Rough figures, taken from calculations and perturbed at random.

Checked the approximate HSE06 hybrid DFT (0/-) thermodynamic transition level above the valence band edge for Ge on Zr's site next to Y on Zr's site in monoclinic ZrO2 (P21/c) and got about 0.92 eV.
The predicted (+/0) thermodynamic transition level above the valence band edge for the F-N pair (F_i–N_O) in IGZO (P2/m, #10, compositionally ordered alloy) (remark: N_O–F_i(+1) can rearrange into a lower defect; the host may rearrange around N_O–F_i(+1); N_O–F_i(0) can rearrange into a lower defect; the host may rearrange around N_O–F_i(0); N_O–F_i can rearrange into a lower defect), using approximate HSE06 hybrid DFT, is about 2.34 eV.
In approximate PBE0, the (4+/2+) thermodynamic transition level above the valence band edge associated with F on O's site next to N on O's site in MgO (Fm-3m) (remark: F_O–N_O(+4) may not be converged) is 0.6 eV.
In the case of the vacancy-F pair (v_O–F_O) in cubic scandia, the (3+/2+) thermodynamic transition level above the valence band edge from approximate PBE0 is 2.98 eV.
If approximate r2SCAN meta-GGA is used for the Sc-Al pair (Sc_Si–Al_Si) in 4H-silicon carbide, the resulting (0/-) thermodynamic transition level above the valence band edge is 0.05 eV.
For Mg on Zn's site next to interstitial O in InGaZnO4 (P2/m, an ordered alloy), the (2+/+) thermodynamic transition level above the valence band edge at the approximate HSE06 hybrid DFT level of theory is 0.21 eV.
